Neither calculated nor measured, every value below is a machine-learned model's estimate of what the named method would find. Some random noise has been added.

ML-estimated DFT-r2SCAN solute segregation energy (energy with the dopant at its preferred interface site less that with it in the semiconductor) for an extra Cl atom between lattice sites where Al (fcc) meets Si(110) (remark: an idealized interface): about -3.6 eV.
For Rh(111) in contact with LaAlO3(10-14) (rhombohedral perovskite structure) across an interface containing an amount of H equivalent to 2/3 ML (remark: this method failed a lab check: a work of adhesion's change between two substrates), we find the ML-estimated r²SCAN+rVV10 relaxed work of separation (impurity left on the energetically preferred surface) to be 0.8 J m-2.
ML-estimated DFT-r2SCAN | Te occupying one Si site at the plane of contact between Pb and Si(110) (remark: an idealized interface) | interfacial dopant segregation energy | -2.4 eV
Checked the ML-estimated DFT-HSE06 binding energy (neutral pair from neutral constituents, > 0 is attractive) for the Bi–W complex (Bi<sub>Sn</sub>–W<sub>i</sub>) in cassiterite (SnO<sub>2</sub>) and got 1.5 eV.
The ML-estimated DFT-HSE06 result for the binding energy (positive if they attract) (between neutral defects) of the (S(O) + Co(i)) complex in zircon-type ZrSiO4 is about 0.06 eV.
For a vacancy of Zn next to Zr on Zn's site in zinc-blende ZnS (F-43m), the ML-estimated DFT-HSE06 E$_{bind}$ (neutral pair from neutral constituents, > 0 is attractive) is 4.5 eV.
When a layer of Rh(111) on a substrate of MoN(10-11) (δ-MoN structure) with S at an areal density of 8.5 nm^-2 sandwiched between them (remark: this method has passed no lab check, and failed one on pairs that react) is treated with ML-estimated r²SCAN+rVV10, the film-substrate work of separation (including relaxation, with the impurity remaining on the surface where it is more stable) is 2.1 J m-2.
The short answer is that the ML-estimated DFT-HSE06 pairing energy for neutral defects (positive if bound) for a defect pair of B in an interstitial position and a Na-on-Ca substitution (B<sub>i</sub>–Na<sub>Ca</sub>) in fluorite CaF<sub>2</sub> is 7.3 eV.
In ML-estimated DFT-r2SCAN, the energy of segregation (dopant at the optimal interface site minus dopant in the semiconductor) associated with Zn on a host lattice site at the interface between Hf3Si2 and Si(001) (remark: an idealized interface) is -1.8 eV.
The sequential binding energy (energy with which the preformed neutral cluster holds one further neutral interstitial) for a single Ti interstitial trapped by the vacancy-centred Te2V cluster in diamond cubic elemental silicon, according to ML-estimated DFT-HSE06, is 2.0 eV.
This section concerns a Mg substitutional on Hf adjacent to an As substitutional on O (MgHf–AsO) in HfO₂ (Pca2₁), whose binding energy (positive if they attract) (between neutral defects) in ML-estimated DFT-HSE06 is 2.7 eV.
In the ML-estimated DFT-HSE06 description of Sc on Ga's site next to interstitial Cl in zinc-blende GaAs (F-43m), the E<sub>bind</sub> (neutral defects, > 0 is attractive) is 1.2 eV.
Within the ML-estimated DFT-r2SCAN approximation, the relaxed work of separation (impurity left on the energetically preferred surface) for a film of Cu(111) on ZnTiO3(0001) (ilmenite structure) with 10.5 N atoms per square nanometre at the interface (remark: not checked against measurements) takes the value 0.1 J m-2.
ML-estimated DFT-HSE06 total binding energy (neutral cluster relative to all its separate neutral parts, positive if bound) for a vacancy decorated with one N and one Al on adjacent substitutional sites in diamond-cubic germanium: about 2.5 eV.
This section concerns C substituting for Si at the buried interface of V (bcc)-covered Si(110) (remark: an idealized interface), whose segregation energy (best interface site versus semiconductor bulk, negative values favour pile-up) in ML-estimated DFT-r2SCAN is about -1.86 eV.
For the binding energy (isolated defects minus complex) for neutral defects of Ga-site Ca neighboring Ga-site Sn (Ca<sub>Ga</sub>–Sn<sub>Ga</sub>) in beta-Ga<sub>2</sub>O<sub>3</sub>, ML-estimated DFT-HSE06 yields 2.8 eV.
If you need the pair binding energy (energy released on pairing) for neutral pair from neutral constituents for a pair made of a hafnium interstitial defect and a rhenium-for-germanium substitution in zinc-blende Si$_{0.5}$Ge$_{0.5}$ (ordered mixed crystal), ML-estimated DFT-HSE06 gives 2.2 eV.
For a cluster of four C substituted next to a vacancy in germanium after capturing one O atom in an interstitial position, the attachment energy (one extra neutral interstitial joining a neutral cluster, positive if bound) at the ML-estimated DFT-HSE06 level of theory is about 2.01 eV.
